Surrogate-model predictions

We ran estimated r2SCAN+rVV10 on hexagonal Pd2Si (0001) on tetragonal Sn (110) and found that its W_sep is 2.1 J m⁻².